Task: estimate the ML-r2SCAN with hybrid band edges result for the interface between a-Ti₀.₆Ga₀.₄O₁.₈ and InGaAs₂ (remark: a learned potential made the glass; this method failed a lab check).
Answer: electron injection barrier 1.73 eV